Approximate values from a learned model for real and hypothetical materials (not calculations)

ML-DFT (r2SCAN) run on Cu7In6LaNi4 (space group P2/c) finished: bulk modulus = 113 GPa
ML-r2SCAN+U run on K3Mn2O4 (space group Cmcm), neutral vacancy on the oxygen sublattice, O-rich limit finished: formation energy = 4.54 eV
ML-DFT (r2SCAN) run on Ni4SbSn (space group C2/m) finished: formation energy = -0.11 eV/atom
ML-r2SCAN+rVV10 run on BaFr3Gd3Po7 (space group I-4m2) finished: formation energy = -1.39 eV/atom
ML-r2SCAN, quasi-harmonic to first order run on Ca3IrY2 (space group R-3m) finished: mean linear thermal expansion at 300 K by r2SCAN = 12.9 10⁻⁶/K
ML-DFT (r2SCAN) run on Hf2BSe2 (space group Pmn21) finished: estimated band gap = 0.00 eV
ML-r2SCAN with HSE06 band edges run on Al7O3(PO4)5 (space group P21/m), interstitial P (remark: further charges may be stable) finished: transition level above valence band (0/-1) = 4.68 eV
ML-DFT (r2SCAN) run on Cd2Ni6Pd3Zn (space group P-4m2) finished: estimated band gap = 0.00 eV